Machine-learning estimates, not calculations

Within estimated HSE06, a complex of a B atom occupying a Si lattice site and Li in an interstitial position in 4H-silicon carbide is found to have an E<sub>bind</sub> (positive means attraction) for Fermi energy at the conduction band edge of 1.21 eV.